Estimates, from a fitted model

Columns: ML-estimated band-gap energy [eV]; ML-estimated thermal conductivity [W m⁻¹ K⁻¹]
Y$_{0.32}$Al$_{0.68}$Sb 0.75 8.6
Mg2SeS 4.67 4.51
BaAg$_{0.9}$Na$_{0.1}$TeF 2.28 0.93
Hf$_2$O$_5$Se$_2$Sm$_2$ 2.56 2.95
TiZn2P2O9 3.99 2.16
Co6IrO8 [Fm-3m] 1.22 5.1
As$_3$Zn$_4$ 0.95 2.13
NdSe$_{1.25}$Te$_{0.75}$ 0.73 11.9
In$_{0.9}$Al$_{0.1}$As 0.62 7.8
Cs$_2$Na$_{0.3}$K$_{0.7}$YbCl$_6$ 3.89 0.88
Y3CuGeS6.44Te0.56 2.30 1.06
Cd$_3$Er$_2$I$_2$O$_5$ 3.09 1.78
Te2.82As2Ru0.18 0.59 0.99
orthorhombic K$_2$RbS$_4$Ti [Fddd] 2.67 1.15
Ge$_3$KP$_3$ 1.90 3.38
CuIn$_{0.3}$Ga$_{0.7}$S$_{1.88}$Se$_{0.12}$ 1.98 2.69
NaHoSe2 3.11 2.72
Li$_{0.645}$Tb$_{0.0492}$Y$_{0.5658}$Ge$_{0.38}$S$_2$ 2.98 1.41
Gd$_2$S$_7$Sn$_2$ 1.56 0.99
K$_{0.9}$Na$_{0.1}$Cl 8.22 3.01
LiFe$_{0.3}$Ho$_{0.7}$S$_2$ 1.51 1.41
RhSbSe 0.74 7.4
SrBrO 3.96 1.85
CsHgBr2.97Cl0.03 [P32] 2.95 0.339
Mg2SiSe4 3.02 1.66
La(NO2)3 3.61 1.96
tetragonal Na$_{0.2}$Ag$_{0.8}$InS$_2$ [I$\bar{4}$2d] 1.92 0.93
Al$_{0.12}$Sr$_{0.0228}$Ga$_{0.3572}$In$_{0.5}$As 0.98 3.82
Na0.94K0.06H 5.28 4.63
Sn$_{0.92}$Ge$_{0.08}$Se 0.84 1.01
B$_3$GdMg$_4$O$_{10}$ 6.34 3.36
monoclinic GaKS$_3$ [P2$_1$/c] 2.82 1.29